Output of a DFT surrogate for known or invented materials (not calculations).

When LaRh3 deposited on CdS (10-10) is calculated with ML-r²SCAN with HSE06 band edges (remark: this method failed a lab check), the electron Schottky barrier is -0.15 eV. We ran ML-r²SCAN with HSE06 band edges on VB deposited on InP (110) (remark: this method failed a lab check) and found that its electron Schottky barrier is 0.28 eV. We ran ML-r²SCAN with HSE06 band edges on PdSn4 on AlN(000-1) (remark: this method failed a lab check) and found that its electron Schottky barrier is 2.96 eV. When Ni2In3 deposited on Ga2AsP (110) is calculated with ML-r²SCAN with HSE06 band edges (remark: this method failed a lab check), the electron Schottky barrier is 1.16 eV. When TaV2 on AlGaAs2(110) is calculated with ML-r²SCAN with HSE06 band edges (remark: this method failed a lab check), the electron Schottky barrier is 0.77 eV. When YPt2 deposited on InAlP2 (001) is calculated with ML-r²SCAN with HSE06 band edges (remark: this method failed a lab check), the electron Schottky barrier is 0.87 eV. When VSi2 deposited on GaN (0001) is calculated with ML-r²SCAN with HSE06 band edges (remark: this method failed a lab check), the electron Schottky barrier is 0.80 eV. When NiBi2 on GaAs(001) is calculated with ML-r²SCAN with HSE06 band edges (remark: this method failed a lab check), the electron Schottky barrier is 0.71 eV. When Y5Sn3 deposited on GaN (10-10) is calculated with ML-r²SCAN with HSE06 band edges (remark: this method failed a lab check), the electron Schottky barrier is 0.86 eV. We ran ML-r²SCAN with HSE06 band edges on CaAl2 deposited on F-terminated diamond (001) (remark: this method failed a lab check) and found that its electron Schottky barrier is 0.56 eV. When PdGa deposited on Ge (111) is calculated with ML-r²SCAN with HSE06 band edges (remark: this method failed a lab check), the electron Schottky barrier is 0.65 eV. We ran ML-r²SCAN with HSE06 band edges on LaGe deposited on ZnO (000-1) (remark: this method failed a lab check) and found that its electron Schottky barrier is -0.03 eV. We ran ML-r²SCAN with HSE06 band edges on Sc2Pt deposited on InGaP2 (001) (remark: this method failed a lab check) and found that its electron Schottky barrier is 0.58 eV. When YRh5 deposited on AlP (001) is calculated with ML-r²SCAN with HSE06 band edges (remark: this method failed a lab check), the electron Schottky barrier is 0.63 eV. When YAu deposited on SiGe (110) is calculated with ML-r²SCAN with HSE06 band edges (remark: this method failed a lab check), the electron Schottky barrier is 0.57 eV. When PdCu on Si(110) is calculated with ML-r²SCAN with HSE06 band edges (remark: this method failed a lab check), the electron Schottky barrier is 0.58 eV. We ran ML-r²SCAN with HSE06 band edges on VNi2Ga deposited on Si (111), with segregated Se (remark: this method failed a lab check) and found that its electron Schottky barrier is 0.34 eV. We ran ML-r²SCAN with HSE06 band edges on Zr3Ga2 deposited on Si (001), with segregated Be (remark: this method failed a lab check) and found that its electron Schottky barrier is 0.26 eV. We ran ML-r²SCAN with HSE06 band edges on Pt2Si deposited on Ge (110) (remark: this method failed a lab check) and found that its electron Schottky barrier is 0.63 eV. When Mo3Ga on GaN(000-1) is calculated with ML-r²SCAN with HSE06 band edges (remark: this method failed a lab check), the electron Schottky barrier is 1.02 eV. When V3Rh deposited on β-Ga2O3 (001) is calculated with ML-r²SCAN with HSE06 band edges (remark: this method failed a lab check), the electron Schottky barrier is 0.03 eV. When Hf5Sn3 deposited on AlAs (001) is calculated with ML-r²SCAN with HSE06 band edges (remark: this method failed a lab check), the electron Schottky barrier is 0.76 eV. We ran ML-r²SCAN with HSE06 band edges on NbB2 deposited on O-terminated diamond (110) (remark: this method failed a lab check) and found that its electron Schottky barrier is 3.56 eV. We ran ML-r²SCAN with HSE06 band edges on ZrNi2Ga deposited on O-terminated diamond (001) (remark: this method failed a lab check) and found that its electron Schottky barrier is 3.33 eV. We ran ML-r²SCAN with HSE06 band edges on Zr5Ge3 deposited on InP (001) (remark: this method failed a lab check) and found that its electron Schottky barrier is 0.39 eV. When Mo3Si deposited on diamond (111) is calculated with ML-r²SCAN with HSE06 band edges (remark: this method failed a lab check), the electron Schottky barrier is 4.23 eV. When Rh2Sn deposited on GaAs (110) is calculated with ML-r²SCAN with HSE06 band edges (remark: this method failed a lab check), the electron Schottky barrier is 0.66 eV. When VPt deposited on AlAs (001) is calculated with ML-r²SCAN with HSE06 band edges (remark: this method failed a lab check), the electron Schottky barrier is 0.94 eV. When Pt5Ga3 deposited on AlGaN2 (000-1) is calculated with ML-r²SCAN with HSE06 band edges (remark: this method failed a lab check), the electron Schottky barrier is 2.26 eV. We ran ML-r²SCAN with HSE06 band edges on CaMg2 on AlGaN2(0001) (remark: this method failed a lab check) and found that its electron Schottky barrier is 1.07 eV. When TaB deposited on Ga2AsSb (001) is calculated with ML-r²SCAN with HSE06 band edges (remark: this method failed a lab check), the electron Schottky barrier is 0.19 eV. When Ti2AlN on ZnO(0001) is calculated with ML-r²SCAN with HSE06 band edges (remark: this method failed a lab check), the electron Schottky barrier is -0.58 eV.